Machine-learning estimates for materials that may not exist (not simulated directly)

Within an ML model of a dielectric-dependent hybrid+SOC, the β-(Al0.375Ga0.625)2O3/β-Al0.25In0.25Ga1.5O3 interface, (001) orientation, at the in-plane lattice constant of β-Ga2O3 (remark: this method failed a lab check) is found to have a hole barrier from the first layer into the second of -0.06 eV.

NaTaO3/La0.5Bi0.5AlO3 on La0.5Bi0.5Al0.75Sc0.25O3(001) was studied in an ML model of a dielectric-dependent hybrid+SOC (remark: this method failed a lab check), where its hole barrier from the first layer into the second equals -0.52 eV.

KNbO3/PbSn0.5Ti0.5O3 on Y0.5Bi0.5Sc0.5Lu0.5O3(001) was studied in an ML model of a dielectric-dependent hybrid+SOC (remark: this method failed a lab check), where its hole barrier from the first layer into the second equals -0.57 eV.

β-In0.5Ga1.5O3/β-Ga2O3 on β-Al0.5Ga1.5O3(010) was studied in an ML model of a dielectric-dependent hybrid+SOC (remark: this method failed a lab check), where its hole barrier from the first layer into the second equals 0.09 eV.

SrZr0.25Sn0.75O3/SrHfO3 on SrTiO3(001) was studied in an ML model of a dielectric-dependent hybrid+SOC (remark: this method failed a lab check), where its hole barrier from the first layer into the second equals -0.22 eV.

the β-Al0.25In0.25Ga1.5O3/β-Al0.5In0.5GaO3 interface, (001) orientation, at the in-plane lattice constant of β-Al0.75In0.25GaO3 was studied in an ML model of a dielectric-dependent hybrid+SOC (remark: this method failed a lab check), where its hole barrier from the first layer into the second equals -0.21 eV.

the SrTi0.75Ge0.25O3/KTaO3 interface, (001) orientation, at the in-plane lattice constant of SrTiO3 was studied in an ML model of a dielectric-dependent hybrid+SOC (remark: this method failed a lab check), where its hole barrier from the first layer into the second equals 0.43 eV.

Within an ML model of a dielectric-dependent hybrid+SOC, the Ba0.5Pb0.5TiO3/LaAl0.75Sc0.25O3 interface, (001) orientation, at the in-plane lattice constant of LaGaO3 (remark: this method failed a lab check) is found to have a hole barrier from the first layer into the second of 1.01 eV.

β-Al0.75In0.25GaO3/β-Al0.75Ga1.25O3 on β-AlGaO3(001) was studied in an ML model of a dielectric-dependent hybrid+SOC (remark: this method failed a lab check), where its hole barrier from the first layer into the second equals 0.08 eV.

the β-(In0.25Ga0.75)2O3/β-(Al0.25Ga0.75)2O3 interface, (−201) orientation, at the in-plane lattice constant of β-Ga2O3 was studied in an ML model of a dielectric-dependent hybrid+SOC (remark: this method failed a lab check), where its hole barrier from the first layer into the second equals 0.32 eV.

Within an ML model of a dielectric-dependent hybrid+SOC, the PbTiO3/La0.5Bi0.5ScO3 interface, (001) orientation, at the in-plane lattice constant of La0.5Bi0.5LuO3 (remark: this method failed a lab check) is found to have a hole barrier from the first layer into the second of 0.42 eV.

the β-(In0.25Ga0.75)2O3/β-AlIn0.25Ga0.75O3 interface, (010) orientation, at the in-plane lattice constant of β-Al0.5Ga1.5O3 was studied in an ML model of a dielectric-dependent hybrid+SOC (remark: this method failed a lab check), where its hole barrier from the first layer into the second equals 0.15 eV.

the Sr0.5Ca0.5SnO3/KTaSe3 interface, (001) orientation, at the in-plane lattice constant of NdGaO3 was studied in an ML model of a dielectric-dependent hybrid+SOC (remark: this method failed a lab check), where its hole barrier from the first layer into the second equals -0.84 eV.

β-AlIn0.5Ga0.5O3/β-In0.25Ga1.75O3 on β-AlGaO3(001) was studied in an ML model of a dielectric-dependent hybrid+SOC (remark: this method failed a lab check), where its hole barrier from the first layer into the second equals 0.05 eV.

β-Ga2O3/β-Al0.25Ga1.75O3 on β-Al1.25In0.25Ga0.5O3(010) was studied in an ML model of a dielectric-dependent hybrid+SOC (remark: this method failed a lab check), where its hole barrier from the first layer into the second equals -0.03 eV.

Sr0.5Ca0.5Zr0.75Sn0.25O3/PbHfO3 on SrZrO3(001) was studied in an ML model of a dielectric-dependent hybrid+SOC (remark: this method failed a lab check), where its hole barrier from the first layer into the second equals -1.35 eV.